Estimated by a model fitted to DFT

| Formula | Theory | Remark | Work of separation [J/m²] |
|---|---|---|---|
| R-3m RbTmO2(10-14) on R-3m RbLuSe2(10-14) | ML-predicted r2SCAN+rVV10 | - | 0.68 |
| Pm-3n Nb3Ge(100) on Pm-3m YbHg(100) | ML-predicted r2SCAN+rVV10 | - | 2.79 |
| trigonal SiO₂ (101̄0)/MgI₂ (0001) | ML-predicted r2SCAN+rVV10 | - | 0.25 |
| Ca (110)/hexagonal C (0001) | ML-predicted r2SCAN+rVV10 | - | 0.8 |
| P63/mcm Nb5N6(10-10) on P43212 ZnP2(001) | ML-predicted r2SCAN+rVV10 | this method failed a lab check: work of separation | 1.92 |
| NbSe₂ (0001)/RbDyO₂ (0001) | ML-predicted r2SCAN+rVV10 | this method failed a lab check: work of separation | 0.48 |
| Fe(110) on CaMoO4(112) (scheelite structure) | ML-predicted r2SCAN+rVV10 | this method failed a lab check: a work of adhesion's change between two substrates | 1.06 |
| Pd₅B₂ (100)/ZrB₂ (112̄0) | ML-predicted r2SCAN+rVV10 | - | 3.58 |
| Ru (101̄1)/HfB₂ (101̄1) | ML-predicted r2SCAN+rVV10 | - | 5.04 |
| Bi₂Ru₂O₇ (111)/CaAgAs (0001) | ML-predicted r2SCAN+rVV10 | this method failed a lab check: work of separation | 1.63 |
| Pm-3m HoHg(110) on Pmmn CuTe(001) | ML-predicted r2SCAN+rVV10 | - | 1.41 |
| P21/m MoTe2(001) on Cmcm FeAl6(100) | ML-predicted r2SCAN+rVV10 | - | 0.77 |